ML-r2SCAN with HSE06 band edges predicts that InP(110) contacted by VB (remark: this method failed a lab check) has an n-SBH of 0.28 eV. ML-r2SCAN with HSE06 band edges predicts that InAlAs2(001) contacted by ScGa (remark: this method failed a lab check) has an n-SBH of 0.30 eV. ML-r2SCAN with HSE06 band edges predicts that GaSb(001) contacted by CaGe (remark: this method failed a lab check) has an n-SBH of 0.09 eV. ML-r2SCAN with HSE06 band edges gives AlN(0001) contacted by TiFe2Ga (remark: this method failed a lab check) an n-SBH of 2.57 eV. ML-r2SCAN with HSE06 band edges gives GaAs(110) contacted by Pt2Ga3 (remark: this method failed a lab check) an n-SBH of 0.77 eV. ML-r2SCAN with HSE06 band edges predicts that YGa on Ge(111) (remark: this method failed a lab check) has an n-SBH of 0.46 eV. ML-r2SCAN with HSE06 band edges gives GaSb(110) contacted by NbPt2 (remark: this method failed a lab check) an n-SBH of 0.36 eV. ML-r2SCAN with HSE06 band edges predicts that InP(001) contacted by ScAg4 (remark: this method failed a lab check) has an n-SBH of 0.10 eV. ML-r2SCAN with HSE06 band edges gives Si(001) contacted by LaPd3 (remark: this method failed a lab check) an n-SBH of 0.47 eV. ML-r2SCAN with HSE06 band edges predicts that InGaAs2(110) contacted by MoP (remark: this method failed a lab check) has an n-SBH of -0.11 eV. ML-r2SCAN with HSE06 band edges predicts that Ge(111) contacted by PtIn2 (remark: this method failed a lab check) has an n-SBH of 0.71 eV. ML-r2SCAN with HSE06 band edges gives AlGaN2(000-1) contacted by FeGe (remark: this method failed a lab check) an n-SBH of 1.34 eV. ML-r2SCAN with HSE06 band edges gives GdSi2 on H-terminated diamond(111) (remark: this method failed a lab check; 4f levels left out) an n-SBH of 3.92 eV. ML-r2SCAN with HSE06 band edges predicts that Si(111) contacted by ZrVSi (remark: this method failed a lab check) has an n-SBH of 0.35 eV. ML-r2SCAN with HSE06 band edges predicts that Si(001) contacted by PdSb2, with interfacial Y (remark: this method failed a lab check) has an n-SBH of 0.45 eV. ML-r2SCAN with HSE06 band edges predicts that AuGa on InP(001) (remark: this method failed a lab check) has an n-SBH of 0.45 eV.